a-Zr0.59Ti0.41O2 | ML-r2SCAN with HSE06's shift (remark: a learned potential made the glass; this method failed a lab check) | estimated Tauc gap 4.3 eV
amorphous Ca0.7Zr0.3O1.3 on 4H-SiC | ML-r2SCAN with hybrid band edges (remark: a learned potential made the glass; this method failed a lab check) | electron barrier -0.2 eV
orthorhombic AlInN2(100) [wurtzite (11-20)]/tetragonal Ba2HfS4(001) | ML-r2SCAN+rVV10 (remark: this method failed a lab check) | work of separation 1.1 J/m²
tetragonal Ba2Pt3AuGe4 in P-4m2, No. 115 | ML-r2SCAN | formation energy -0.7 eV/atom
trigonal ZrNb2C3(0001) in P-3m1, No. 164 | an ML model of the study of adsorption in HSE06 (starting from r2SCAN's structures) | adsorption energy of S by HSE06 -2.9 eV
a-HfO₂-SiO₂-WO₃-TiO₂ (34 mol% SiO₂, 19 mol% WO₃ and 11 mol% TiO₂, balance HfO₂) | ML-r2SCAN with HSE06's shift (remark: a learned potential made the glass; this method failed a lab check) | estimated Tauc gap 4.3 eV
triclinic CsKAl2Sn5Te2 in P-1, No. 2 | ML-r2SCAN+rVV10 | electron effective mass 0.3 m_e
a-Ga0.6Ge0.2Ti0.11Nb0.09O1.745 | ML-r2SCAN+rVV10 (remark: a learned potential made the glass) | formation energy -2.2 eV/atom